compound  functional  remark  εs
glassy BAlTaOx (B:Al:Ta = 56:40:4)  ML-DFT (r2SCAN)  a learned potential made the glass  5.58
glassy ZnWGeOx (Zn:W:Ge = 75:18:7)  ML-DFT (r2SCAN)  a learned potential made the glass  13.2
melt-quenched amorphous Co–Ni–Si–B (70 at.% Co, 4 at.% Ni, 4 at.% Si and 22 at.% B, 2.937 g/cc)  ML-DFT (r2SCAN)  a learned potential made the glass  14.9
glassy SiNaOx (Si:Na = 91:9)  ML-DFT (r2SCAN)  a learned potential made the glass  4.32
glassy La-Si-O-N (cation ratio La:Si = 80:20, N/(N+O) = 0.41)  ML-DFT (r2SCAN)  a learned potential made the glass  26.1
glassy TiHfNbOx (Ti:Hf:Nb = 41:32:27)  ML-DFT (r2SCAN)  a learned potential made the glass  23.8
amorphous Al76Hf11Zr7Si6 oxide  ML-DFT (r2SCAN)  a learned potential made the glass  10.3
amorphous Hf65In35 oxide  ML-DFT (r2SCAN)  a learned potential made the glass  18.3
amorphous As37Zr33Se30  ML-DFT (r2SCAN)  a learned potential made the glass  21.0
glassy TaWOx (Ta:W = 55:45)  ML-DFT (r2SCAN)  a learned potential made the glass  15.2
amorphous W71B29 oxide  ML-DFT (r2SCAN)  a learned potential made the glass  9.4
amorphous Ta55B27Zn18 oxide  ML-DFT (r2SCAN)  a learned potential made the glass  13.8
glassy BMgOx (B:Mg = 64:36)  ML-DFT (r2SCAN)  a learned potential made the glass  5.98
glassy B-Al-Si-O-N (cation ratio B:Al:Si = 38:34:28, N/(N+O) = 0.17)  ML-DFT (r2SCAN)  a learned potential made the glass  5.52
amorphous Hf51Cu33La16 oxide  ML-DFT (r2SCAN)  a learned potential made the glass  19.5
glassy AlMgBOx (Al:Mg:B = 48:34:18)  ML-DFT (r2SCAN)  a learned potential made the glass  7.9
glassy BTaOx (B:Ta = 63:37)  ML-DFT (r2SCAN)  a learned potential made the glass  8.9
glassy ZnGaWOx (Zn:Ga:W = 63:29:8)  ML-DFT (r2SCAN)  a learned potential made the glass  13.1
glassy SiGeBOx (Si:Ge:B = 69:22:9)  ML-DFT (r2SCAN)  a learned potential made the glass  4.11
glassy LaSiOx (La:Si = 67:33)  ML-DFT (r2SCAN)  a learned potential made the glass  18.3
glassy Ge–Sb–Te–Se (19 at.% Ge, 15 at.% Sb, 58 at.% Te and 8 at.% Se)  ML-DFT (r2SCAN)  a learned potential made the glass  31.4
glassy LaSiBaOx (La:Si:Ba = 50:33:17)  ML-DFT (r2SCAN)  a learned potential made the glass  16.4
glassy LaSiHfOx (La:Si:Hf = 75:19:6)  ML-DFT (r2SCAN)  a learned potential made the glass  21.6
amorphous Al49Hf26Ti25 oxide  ML-DFT (r2SCAN)  a learned potential made the glass  15.5
glassy silicon germanium zirconium oxide (Ge/(Si+Ge+Zr) = 0.16, Zr/(Si+Ge+Zr) = 0.16)  ML-DFT (r2SCAN)  a learned potential made the glass  5.38
amorphous La82Al18 oxide  ML-DFT (r2SCAN)  a learned potential made the glass  23.9
glassy Ga–Ge–Te–Se (33 at.% Ga, 30 at.% Ge, 26 at.% Te and 11 at.% Se)  ML-DFT (r2SCAN)  a learned potential made the glass  18.0
amorphous Al88Ca7Si5 oxide  ML-DFT (r2SCAN)  a learned potential made the glass  8.6
amorphous Ag65In13Zn12Si10 oxide  ML-DFT (r2SCAN)  a learned potential made the glass  15.1
glassy GaSnInZnOx (Ga:Sn:In:Zn = 43:26:16:15)  ML-DFT (r2SCAN)  a learned potential made the glass  13.6
glassy HfGaOx (Hf:Ga = 85:15)  ML-DFT (r2SCAN)  a learned potential made the glass  18.0
glassy NbBiSiOx (Nb:Bi:Si = 44:33:23)  ML-DFT (r2SCAN)  a learned potential made the glass  19.4